a-SiO2/a-HfO2 (oxide layer: 50% Sr + 50% Y) by ML-r2SCAN meta-GGA (remark: a learned potential made the glass; this method failed a lab check; the HfO2 is largely crystalline) -> threshold-voltage change (ΔV_TH) -0.839 V
Rh5ZrGa4 in #123 by ML-r2SCAN meta-GGA -> E_form -0.80 eV per atom
Tc2O3Cl4 in Amm2 by ML-r2SCAN meta-GGA (remark: without LO-TO splitting) -> highest Γ-point phonon frequency 905 cm-1
Mo2Ni3Ir4(001) surface in #12 by ML-r2SCAN meta-GGA -> r2SCAN E_ad(H2O) -0.71 eV
glassy Hf0.64Al0.29W0.07O1.93 by ML-r2SCAN meta-GGA (remark: a learned potential made the glass) -> static dielectric constant 15.7
Ir (001) deposited on corundum-structured Ga2O3 (0001) by ML-r2SCAN+rVV10 with HSE06 band edges -> Schottky barrier Φ_n 1.94 eV
cadmium selenide in #216, V_{Se}^{×}, selenium chemical potential at its upper limit by ML-r2SCAN+rVV10 -> ΔE_f 2.97 eV
monoclinic AlGa3N4 (010) [wurtzite (11-20)] covered by cubic ZrC (100) by ML-r2SCAN+rVV10 (remark: this method failed a lab check) -> ideal work of separation 1.51 J m⁻²
Sb (0001) deposited on LaScO3 (010) by ML-r2SCAN+rVV10 (remark: this method failed a lab check) -> ideal work of separation 0.79 J m⁻²
Cd15SeS12O3 in #119, absolute temperature 300 K by ML-r2SCAN+rVV10 -> isotopically pure lattice thermal conductivity 3.18 W/m·K
Sr2Ti3O8 in #166, absolute temperature 300 K by ML-r2SCAN meta-GGA -> isotopically pure lattice thermal conductivity 2.94 W/m·K
NbV3O6 in R3 by ML-r2SCAN+U -> E_form -2.58 eV per atom